Estimates for ideal, clean interfaces

ML-estimated r2SCAN+rVV10 gives AlTi4N3(0001) on Ca3WO6(001) (remark: this method failed a lab check: work of separation) an interfacial work of separation of 2.5 J/m².

ML-estimated r2SCAN+rVV10 gives Fm-3m Ir(111) on P42/mnm ZnF2(110) (remark: this method failed a lab check: work of separation) an interfacial work of separation of 0.8 J/m².

ML-estimated r2SCAN+rVV10 gives Pm-3m VIr3(100) on R-3m Ba2NF(10-14) (remark: this method failed a lab check: work of separation) an interfacial work of separation of 2.2 J/m².

ML-estimated r2SCAN+rVV10 predicts that ZnF2(101) on PbO(100) has an interfacial work of separation of 0.4 J/m².

ML-estimated r2SCAN+rVV10 predicts that LiPd(0001) on Na4OI2(001) (remark: this method failed a lab check: work of separation) has an interfacial work of separation of 0.5 J/m².

ML-estimated r2SCAN+rVV10 predicts that Ti2AlC(0001) on CuAu(110) has an interfacial work of separation of 4.4 J/m².

ML-estimated r2SCAN+rVV10 predicts that P63mc MoN(10-11) on Fm-3m Pt(111) has an interfacial work of separation of 3.7 J/m².

ML-estimated r2SCAN+rVV10 gives Ni3Sn4(20-1) on Y2C(0001) an interfacial work of separation of 2.7 J/m².

ML-estimated r2SCAN+rVV10 gives Dy(0001) on MgH2(100) (remark: this method failed a lab check: work of separation) an interfacial work of separation of 1.6 J/m².

ML-estimated r2SCAN+rVV10 gives MoSi2(001) on Sr(10-10) an interfacial work of separation of 2.2 J/m².

ML-estimated r2SCAN+rVV10 predicts that Fmmm Rb2P3(111) on Pa-3 PtAs2(100) has an interfacial work of separation of 0.8 J/m².

ML-estimated r2SCAN+rVV10 predicts that TaNi2(001) on Ca4Al6O13(100) (remark: this method failed a lab check: work of separation) has an interfacial work of separation of 1.7 J/m².